# Neural-network predictions for materials that may not exist (not calculations)

ML-DFT-r2SCAN run on V₅ReSi₂ [P-4m2] finished: average interband ε₂ between 800 and 2500 nm = 51.0
ML-DFT-r2SCAN run on Tm₆TaV₈Ni₃ [P-3m1] finished: average interband ε₂ between 800 and 2500 nm = 46.5
ML-DFT-r2SCAN run on Au₃Si [I4/mcm] finished: average interband ε₂ between 800 and 2500 nm = 39.5
ML-r2SCAN+rVV10 run on La₄Si₄I₃ [C2/m] finished: average interband ε₂ between 800 and 2500 nm = 9.2
ML-DFT-r2SCAN run on Ba₂Ca₃Zn₃MoW₂ [P2/m] finished: average interband ε₂ between 800 and 2500 nm = 30.3
ML-DFT-r2SCAN run on CaY₂Ag₂Al₇ [R-3m] finished: average interband ε₂ between 800 and 2500 nm = 31.0
ML-DFT-r2SCAN run on Nb₅V₃ [P4/mmm] finished: average interband ε₂ between 800 and 2500 nm = 49.2
ML-DFT-r2SCAN run on HfMn₂SbN [P4/mmm] finished: average interband ε₂ between 800 and 2500 nm = 33.5